Surrogate-model predictions

Task: estimate the ML-r2SCAN+rVV10 result for Mo2N(100) on a NiB(010) substrate.
Answer: interfacial work of separation 4.13 J m-2

Q: What does ML-r2SCAN+rVV10 give for Pm-3m TiRe(111) on R-3 CaPtF6(01-12) (remark: this method failed a lab check: work of separation)?
A: The interfacial work of separation is 4.76 J m-2.

Task: estimate the ML-r2SCAN+rVV10 result for CoSn2(110) on a BaGeF6(11-20) substrate (remark: this method failed a lab check: work of separation).
Answer: interfacial work of separation 0.32 J m-2

Task: estimate the ML-r2SCAN+rVV10 result for ZrC(100) on a GaAs(110) substrate (remark: this method failed a lab check: work of separation).
Answer: interfacial work of separation 1.3 J m-2

Q: What does ML-r2SCAN+rVV10 give for the interface between Mg(0001) and zircon-structured ZrSiO4(100) (remark: this method failed a lab check: a work of adhesion's change between two substrates)?
A: The interfacial work of separation is 0.94 J m-2.

Q: What does ML-r2SCAN+rVV10 give for Ni(100) on a RuAs2(101) substrate (remark: this method failed a lab check: work of separation)?
A: The interfacial work of separation is 3.25 J m-2.

Task: estimate the ML-r2SCAN+rVV10 result for AuZn(100) on a Bi4Se3(0001) substrate.
Answer: interfacial work of separation 0.87 J m-2

Q: What does ML-r2SCAN+rVV10 give for Mo3Ga(110) on a Bi4Si3O12(110) substrate (remark: this method failed a lab check: work of separation)?
A: The interfacial work of separation is 2.71 J m-2.